# Values estimated by a neural network for known or invented materials (not simulated directly)

ML-r2SCAN meta-GGA predicts that Al₂SF₄ (space group P2₁/c) has a shear modulus of 46.3 GPa.

ML-r2SCAN meta-GGA predicts that Zr₁₀Pb₃Al₃ (space group P-62m) has a shear modulus of 60 GPa.

ML-r2SCAN meta-GGA gives Na₄OF₂ (space group P-31m) a shear modulus of 24.2 GPa.

ML-r2SCAN meta-GGA predicts that K₂Pr₅AlBi₂ (space group I4/mmm) has a shear modulus of 14.6 GPa.

ML-r2SCAN+U predicts that LaCoTeO6 (space group P-1) has a shear modulus of 60 GPa.

ML-r2SCAN meta-GGA predicts that Y₄RhSn₈ (space group Pmm2) has a shear modulus of 36.9 GPa.

ML-r2SCAN+rVV10 gives Li3In3SbAsTe2Br2 (space group Pmm2) a shear modulus of 13.7 GPa.

ML-r2SCAN meta-GGA predicts that Pt₂SbTe (space group P-6m2) has a shear modulus of 29.2 GPa.

ML-r2SCAN meta-GGA predicts that SiAg₂AsPd₆Pt₆ (space group C2/m) has a shear modulus of 47.7 GPa.

ML-r2SCAN meta-GGA predicts that BaCaHf2N4 (space group P4mm) has a shear modulus of 45.0 GPa.

ML-r2SCAN meta-GGA gives LiSc₅Be₄Zn₆N₁₂ (space group P3m1) a shear modulus of 115 GPa.

ML-r2SCAN meta-GGA gives Pd₃Ga (space group Pm-3m) a shear modulus of 42.9 GPa.

ML-r2SCAN meta-GGA predicts that La2YZn4Ga2Cu3 (space group R-3m) has a shear modulus of 35.9 GPa.

ML-r2SCAN meta-GGA predicts that ZrMo₄C₅ (space group R-3m) has a shear modulus of 218 GPa.

ML-r2SCAN meta-GGA predicts that Sc₅Al₁₄Zn₉N₂₅ (space group C2/c) has a shear modulus of 100 GPa.

ML-r2SCAN meta-GGA predicts that Cu4HgMgSn2S8 (space group C2) has a shear modulus of 25.1 GPa.